K$_{3}$Mg(CO$_{3}$)$_{2}$F [#203] was studied in ML-HSE, where its predicted band gap equals 6.4 eV.
Lu2GeO5 [I4/m] was studied in ML-HSE, where its predicted band gap equals 5.1 eV.
Within ML-HSE, IrH$_{2}$I$_{6}$ [#15] is found to have a predicted band gap of 0.5 eV.
Within ML-HSE, AgC$_{2}$N$_{3}$ [#152] is found to have a predicted band gap of 4.3 eV.
Within ML-HSE, Li$_{2}$SrSnO$_{4}$ [#2] is found to have a predicted band gap of 4.5 eV.
Ru$_{2}$CrPd [#63] was studied in ML-HSE, where its predicted band gap equals 0.0 eV.
Li$_{11}$Mg$_{2}$Ga$_{5}$Al$_{6}$O$_{24}$ [#12] was studied in ML-HSE, where its predicted band gap equals 6.7 eV.
Within ML-HSE, BaCaTiPbO$_{6}$ [#2] is found to have a predicted band gap of 2.9 eV.
Within ML-GW (G₀W₀@r2SCAN), InMoO$_{3}$ [#2] is found to have a predicted band gap of 0.9 eV.
Within ML-HSE, Cs$_{2}$GaF$_{5}$ [#12] is found to have a predicted band gap of 8.1 eV.
Within ML-HSE, Na$_{5}$SrCaPaTl$_{3}$Br$_{16}$ [#2] is found to have a predicted band gap of 3.2 eV.
Within ML-HSE, LiTaIrGa [#216] is found to have a predicted band gap of 1.5 eV.
C$_{12}$H$_{8}$ClPO$_{2}$S$_{2}$ [#2] was studied in ML-HSE, where its predicted band gap equals 3.4 eV.
Within ML-HSE, RaZnCl$_{2}$F$_{2}$ [#36] is found to have a predicted band gap of 5.9 eV.
Within ML-HSE, CsLiThSe3 [Cmcm] is found to have a predicted band gap of 3.2 eV.
Within ML-HSE, LiSr3GaAs2Te2 [P21/c] is found to have a predicted band gap of 1.8 eV.